ML-r²SCAN+U and HSE06 predicts that monoclinic W2Mn3Y2O14 in C2/m, No. 12 has an electronic permittivity of 4.92.